Source of all values: a machine-learned model estimating the named method's output, not calculations or measurements. Some random noise has been added.

For the minimum segregation energy (interface minus semiconductor interior, at the most favourable site) of the TiIr/Si(100) heterointerface hosting an interstitial W atom (remark: an idealized interface), ML-DFT (r2SCAN) yields -2.9 eV.
The ML-DFT (r2SCAN) number for the impurity-modified work of separation of the Nb(110)/Ta2B(101) boundary decorated with a sheet density of 3.4e14 Zr atoms per cm² (remark: not checked against measurements) is 2.90 J m-2.
Method: ML-r2SCAN+rVV10; property: relaxed separation energy per unit area; structure: the Ir(111)/KCl(001) interface with a sheet density of 5.1e14 H atoms per cm² (remark: this method failed a lab check: a work of adhesion's change between two substrates); value: 0.49 J m-2.
[ML-hybrid DFT (HSE06)] The complex binding energy for neutral pair from neutral constituents (> 0 is attractive) for the O_{N}–O_{i} complex in 2H-aluminum nitride is 3.2 eV.
We consider P on a host lattice site placed at the TaB-on-Si(110) interface (remark: an idealized interface), for which the ML-DFT (r2SCAN) best-site segregation energy (interface minus semiconductor interior) is about -0.98 eV.
Using ML-hybrid DFT (HSE06), we find that the binding energy Eb for neutral defects (positive = bound) for the carbon-tungsten pair (C_Si–W_i) in zinc-blende SiGe (atomically ordered alloy) is 0.5 eV.
The ML-hybrid DFT (HSE06) number for the association energy (neutral pair from neutral constituents, energy released on pairing) of interstitial Pd next to interstitial Pd in zinc-blende ZnS (F-43m) is 1.5 eV.
The table lists the ML-DFT (r2SCAN) best-site segregation energy for interstitial Cr at the interface that Si(100) forms with a-Y0.8Al0.2O1.5 (remark: an idealized interface; a learned potential made the glass) as 0.1 eV.
ML-hybrid DFT (HSE06) predicts the association energy (neutral pair from neutral constituents, isolated defects minus complex) for a pair made of a Sb-for-Ga substitution and a Si-for-As substitution in cubic gallium monoarsenide to be 1.57 eV.
In the ML-hybrid DFT (HSE06) description of Li on Ge's site next to interstitial Pd in zinc-blende SiGe (F-43m, an ordered alloy), the E_bind (neutral defects, energy cost of separating the pair) is 3.2 eV.
The ML-hybrid DFT (HSE06) value of the binding energy for neutral defects (positive means attraction) for Bi on O's site next to interstitial Ag in α-quartz SiO2 (P3221) is about 3.3 eV.
[ML-DFT (r2SCAN)] The bulk-to-interface segregation energy for Te on the Si sublattice at the junction of EuSi2 and Si(110) (remark: an idealized interface) is -2.9 eV.
Method: ML-DFT (r2SCAN); property: interfacial segregation energy; structure: the Pd3B/Si(100) heterointerface hosting Pd at an interstitial site (remark: an idealized interface); value: about -1.8 eV.
Modelling substitutional Cd on the Ge site adjacent to substitutional Nb on the Si site (Cd_Ge–Nb_Si) in zincblende SiGe (F-43m, ordered alloy structure) with ML-hybrid DFT (HSE06), one finds that the binding energy (positive if they attract) (between neutral defects) is 1.36 eV.
In ML-DFT (r2SCAN), the segregation energy (best interface site versus semiconductor bulk, negative values favour pile-up) associated with Al on a host lattice site at the buried interface of Mo3Ge (A15)-covered Ge(100) (remark: an idealized interface) is -0.8 eV.
System: the O interstitial at the interface between ScAg and SiGe(100) (remark: an idealized interface); functional: ML-DFT (r2SCAN); segregation energy per atom (most stable interface position minus a position inside the semiconductor): -2.3 eV.
